Surrogate-model predictions

## Ti(0001)/GaPO₄(011̄2) interface
surrogate r2SCAN+rVV10 results
remark: this method failed a lab check: a work of adhesion's change between two substrates
work of interfacial separation per unit area: 2.73 J/m²

## YbSi₂(101̄1) grown on Na₂PtO₂(001)
surrogate r2SCAN+rVV10 results
remark: this method failed a lab check: work of separation
interface separation energy: 0.71 J/m²

## P63/mmc Er(0001) on Pmc21 AlGaN2(010) [wurtzite (10-10)]
surrogate r2SCAN+rVV10 results
remark: this method failed a lab check: work of separation
interface separation energy: 3.33 J/m²

## Nb₅Se₄(100) grown on NiSi(001)
surrogate r2SCAN+rVV10 results
interface separation energy: 1.46 J/m²

## ZrW₂(100) grown on Sr₂B₂O₅(001)
surrogate r2SCAN+rVV10 results
remark: this method failed a lab check: work of separation
interface separation energy: 1.6 J/m²

## NdPt₂(100) grown on BaMoO₃(100)
surrogate r2SCAN+rVV10 results
interface separation energy: 3.12 J/m²

## Ca(001) on ZrSi(111) (FeB structure)
surrogate r2SCAN+rVV10 results
remark: this method has passed no lab check, and failed one on pairs that react
work of interfacial separation per unit area: 1.78 J/m²

## Pnma ZrGe(001) on Fd-3m LiGa(111)
surrogate r2SCAN+rVV10 results
interface separation energy: 1.38 J/m²